# Approximate values from a learned model for known or invented materials (not first-principles results)

[ML-r2SCAN] monoclinic Ba8HfN16Zr7 in P21/m, neutral vacant N site (Vac(N)), N-rich: ΔEf = 2.6 eV
[ML-r2SCAN] orthorhombic yttrium fluoride in Cmcm, neutral vacant Y site (Vac(Y)), Y-rich: ΔEf = 16.5 eV
[ML-r2SCAN] MgGa in I41/a, neutral Ga vacancy, Ga-rich: ΔEf = 0.8 eV
[ML-r2SCAN+rVV10] orthorhombic InPm2Te in Cmcm, neutral vacant In site (Vac(In)), In-rich: ΔEf = 2.6 eV